# Neural-network predictions for real and hypothetical materials (not calculations)

PtIn2 on AlN(0001) by ML-r²SCAN with HSE06 band edges (remark: this method failed a lab check) → E$_c$ − E$_F$ at the interface 2.65 eV
HfGe on ZnO(0001) by ML-r²SCAN with HSE06 band edges (remark: this method failed a lab check) → E$_c$ − E$_F$ at the interface -0.84 eV
ZnO(10-10)/TiRu interface by ML-r²SCAN with HSE06 band edges (remark: this method failed a lab check) → E$_c$ − E$_F$ at the interface -0.18 eV
Si(001)/Lu$_5$Si$_3$ interface, with Al segregation by ML-r²SCAN with HSE06 band edges (remark: this method failed a lab check) → E$_c$ − E$_F$ at the interface 0.21 eV
H-terminated diamond(110)/ScPt interface by ML-r²SCAN with HSE06 band edges (remark: this method failed a lab check) → E$_c$ − E$_F$ at the interface 4.77 eV
AlSb(001)/HfGa$_2$ interface by ML-r²SCAN with HSE06 band edges (remark: this method failed a lab check) → E$_c$ − E$_F$ at the interface 0.95 eV
AuAl2 on AlAs(110) by ML-r²SCAN with HSE06 band edges (remark: this method failed a lab check) → E$_c$ − E$_F$ at the interface 0.95 eV
AlGaN$_2$(10-10)/NbCrN interface by ML-r²SCAN with HSE06 band edges (remark: this method failed a lab check) → E$_c$ − E$_F$ at the interface 1.73 eV
Ni3Ge on AlAs(001) by ML-r²SCAN with HSE06 band edges (remark: this method failed a lab check) → E$_c$ − E$_F$ at the interface 0.89 eV
4H-SiC(000-1)/PdSb interface by ML-r²SCAN with HSE06 band edges (remark: this method failed a lab check) → E$_c$ − E$_F$ at the interface 1.31 eV
AlGaN$_2$(000-1)/LaSi interface by ML-r²SCAN with HSE06 band edges (remark: this method failed a lab check) → E$_c$ − E$_F$ at the interface 1.96 eV
Ti3Ir on Si(001), with segregated C by ML-r²SCAN with HSE06 band edges (remark: this method failed a lab check) → E$_c$ − E$_F$ at the interface 0.31 eV
AlN(10-10)/YTe interface by ML-r²SCAN with HSE06 band edges (remark: this method failed a lab check) → E$_c$ − E$_F$ at the interface 2.04 eV
InGaAs$_2$(001)/Nb$_2$Se$_3$ interface by ML-r²SCAN with HSE06 band edges (remark: this method failed a lab check) → E$_c$ − E$_F$ at the interface 0.07 eV
HfGe on AlP(001) by ML-r²SCAN with HSE06 band edges (remark: this method failed a lab check) → E$_c$ − E$_F$ at the interface 0.49 eV
4H-SiC(0001)/PtTe interface by ML-r²SCAN with HSE06 band edges (remark: this method failed a lab check) → E$_c$ − E$_F$ at the interface 1.20 eV
ZnO(0001)/Ni$_3$Sn$_4$ interface by ML-r²SCAN with HSE06 band edges (remark: this method failed a lab check) → E$_c$ − E$_F$ at the interface -0.07 eV
Cu3Se2 on diamond(110) by ML-r²SCAN with HSE06 band edges (remark: this method failed a lab check) → E$_c$ − E$_F$ at the interface 3.76 eV
3C-SiC(110)/Ag interface by ML-r²SCAN with HSE06 band edges (remark: this method failed a lab check) → E$_c$ − E$_F$ at the interface 0.61 eV
CdZnTe$_2$(001)/Pd$_3$Sn interface by ML-r²SCAN with HSE06 band edges (remark: this method failed a lab check) → E$_c$ − E$_F$ at the interface 0.71 eV
diamond(001)/Ta$_5$B$_6$ interface by ML-r²SCAN with HSE06 band edges (remark: this method failed a lab check) → E$_c$ − E$_F$ at the interface 4.32 eV
AlGaN$_2$(0001)/TaCr$_2$ interface by ML-r²SCAN with HSE06 band edges (remark: this method failed a lab check) → E$_c$ − E$_F$ at the interface 1.35 eV
GaN(10-10)/TiRe interface by ML-r²SCAN with HSE06 band edges (remark: this method failed a lab check) → E$_c$ − E$_F$ at the interface 0.65 eV
Si(001)/TaRu interface by ML-r²SCAN with HSE06 band edges (remark: this method failed a lab check) → E$_c$ − E$_F$ at the interface 0.55 eV